Surrogate-model predictions

Within ML-predicted HSE06, a complex of W substituting for In and a single S atom replacing O at nearest-neighbour separation in bixbyite In2O3 (space group Ia-3) is found to have a binding energy (Fermi level at mid-gap) of -0.51 eV. Within ML-HSE06, In on Zr's site next to Li on Hf's site in HfZrO4 (space group Pc) (an ordered alloy) is found to have a fixed-charge binding energy (q = -1) of 0.56 eV. Within surrogate HSE06, Re substituting for Hf directly beside Ba on the Hf sublattice in monoclinic HfO2 is found to have an energy released by the reaction Ba_Hf(-2) + Re_Hf(-1) → Ba_Hf–Re_Hf(-3) of -0.14 eV. Mg occupying one Si site immediately neighbouring Au on the Si sublattice in 4H-SiC (space group P63mc) was studied in surrogate HSE06, where its binding energy (positive if they attract) (Au_Si(0) + Mg_Si(-1) → Au_Si–Mg_Si(-1)) equals 0.51 eV. Ga on O's site next to N on O's site in wurtzite ZnO was studied in surrogate HSE06, where its binding energy with pair and constituents neutral equals 2.5 eV. Within estimated HSE06, Al on Si's site next to Au on Si's site in diamond cubic Si (space group Fd-3m) is found to have a binding energy (positive if they attract) (Al_Si(-1) + Au_Si(0) → Al_Si–Au_Si(-1)) of 0.71 eV. The Ca_W substitutional defect next to a vacancy left by a missing W atom in bulk 2H-WS2 was studied in ML-estimated HSE06, where its binding energy (Fermi level at the valence band's top) equals 2.49 eV. A complex of germanium at a carbon site and yttrium substituting for carbon in diamond was studied in ML-estimated HSE06, where its binding energy of the neutral pair equals 0.06 eV. Within ML-HSE06, a nearest-neighbor pair of interstitial gallium and a Be_i interstitial in wurtzite GaN (space group P63mc) is found to have a charge-neutral pair binding energy of 0.7 eV. Within estimated HSE06, an O_N substitution paired with Sn replacing an Al atom in wurtzite AlN is found to have a binding energy (positive if they attract) (Fermi level at mid-gap) of -0.88 eV. Within surrogate HSE06, Br replacing an O atom paired with a C_O substitution in low quartz (SiO2) is found to have a pair binding energy for a Fermi level at the conduction band's bottom of -0.17 eV. Within ML-predicted HSE06, Li on Ga's site next to interstitial C in β-Ga2O3 is found to have a binding energy with pair and constituents neutral of 5.69 eV. Within ML-predicted HSE06, the Be_Al-Si_O complex in α-Al2O3 is found to have a fixed-charge binding energy (q = -1) of 0.71 eV. A Cu_i interstitial beside substitutional Mo on the In sublattice in zinc-blende InP (space group F-43m) was studied in ML-HSE06, where its pair binding energy for a Fermi level at the valence band's top equals -0.74 eV. The La_Si-O_Si complex in orthorhombic Si2N2O was studied in estimated HSE06, where its binding energy of the 0 complex equals 2.28 eV. The Fe_Ge substitutional defect and Mn at a site normally held by Ge side by side in quartz-type GeO2 was studied in ML-estimated HSE06, where its binding energy of the complex formed via Fe_Ge(-1) + Mn_Ge(0) → Fe_Ge–Mn_Ge(-1) equals 0.44 eV. Ti at a Ga site beside Se on the As site in zinc-blende GaAs (space group F-43m) was studied in estimated HSE06, where its binding energy for all-neutral constituents equals 0.18 eV. Within ML-estimated HSE06, As on O's site next to Sb on Sn's site in rutile SnO2 is found to have a binding energy of the neutral pair of 1.37 eV. Within surrogate HSE06, the S_O-F_i complex in HfSiO4 (space group I41/amd) is found to have a binding energy (positive if they attract) (S_O(+2) + F_i(+1) → S_O–F_i(+3)) of 3.41 eV. A nearest-neighbor pair of a Ni atom at an interstitial site and an Ag_Al substitution in zinc-blende AlAs (space group F-43m) was studied in estimated HSE06, where its binding energy (positive if they attract) (between neutral defects) equals 1.18 eV. Within ML-estimated HSE06, the Sc_La-N_i complex in hexagonal La2O3 is found to have a binding energy for Sc_La(0) + N_i(+2) → Sc_La–N_i(+2) of 0.64 eV. A K atom at an interstitial site next to interstitial Li in Ge-I was studied in surrogate HSE06, where its binding energy, neutral complex from neutral partners equals -0.16 eV. Within estimated HSE06, Sb on Si's site next to Zn on Si's site in zinc-blende SiGe (space group F-43m) (an ordered alloy) is found to have a binding energy (positive if they attract) (Sb_Si(+1) + Zn_Si(-2) → Sb_Si–Zn_Si(-1)) of 0.58 eV. Within ML-HSE06, the first-neighbour pair formed by a single Nb atom replacing Zr and the Cr interstitial in monoclinic ZrO2 is found to have a defect-pair binding energy for Nb_Zr(+1) + Cr_i(+3) → Nb_Zr–Cr_i(+4) of -0.41 eV. Within estimated HSE06, interstitial Mn next to a single Ge atom replacing Sn in litharge-type SnO is found to have a defect-pair binding energy for Ge_Sn(0) + Mn_i(+2) → Ge_Sn–Mn_i(+2) of 0.25 eV. An interstitial Co atom paired with Se on the W sublattice at nearest-neighbour distance in bulk 2H-WSe2 was studied in ML-estimated HSE06, where its binding energy (positive if they attract) (Se_W(-1) + Co_i(+1) → Se_W–Co_i(0)) equals 0.65 eV. Within ML-HSE06, a missing boron atom paired with interstitial copper in bulk hexagonal BN is found to have a binding energy (positive if they attract) (between neutral defects) of 6.87 eV. Si occupying one In site and Li on the In sublattice on neighbouring sites in CuAu-I ordered InGaAs2 (space group P-4m2) (an ordered alloy) was studied in surrogate HSE06, where its binding energy for all-neutral constituents equals 0.99 eV. The B_Ce substitutional defect immediately neighbouring the Zn_Ce substitutional defect in ceria (CeO2) was studied in ML-estimated HSE06, where its pair binding energy (B_Ce(-1) + Zn_Ce(-2) → B_Ce–Zn_Ce(-3)) equals 0.33 eV. Within ML-estimated HSE06, a complex of one Sb atom in place of a host Mg atom and an extra Cr atom between lattice sites at nearest-neighbour separation in rock-salt MgO is found to have a binding energy (positive if they attract) (Fermi level at the valence band's top) of -2.9 eV. The Ge_Ga-Ge_Ga pair in crystalline InGaZnO4, with Ga and Zn ordered in rows was studied in estimated HSE06, where its binding energy with pair and constituents neutral equals -0.38 eV. Within ML-predicted HSE06, a nearest-neighbor pair of a Ge atom occupying a Be site and a Ca_Be substitution in wurtzite BeO (space group P63mc) is found to have a binding energy (positive if they attract) (Ca_Be(0) + Ge_Be(0) → Ca_Be–Ge_Be(0)) of 0.33 eV.